Rough figures, taken from calculations and perturbed at random

Task: estimate the approximate r2SCAN result for Al-site Ge with an adjacent Al vacancy in the -2 charge state in Al2O3 (θ-phase).
Answer: hopping barrier for long-range diffusion (along [0 1 0]) 3.33 eV